{"formula": "Al1 Bi1 Ni2 O6", "sg": "No. 57", "xc": "ML-r2SCAN", "bandwidth of spin-wave excitations [meV]": 64}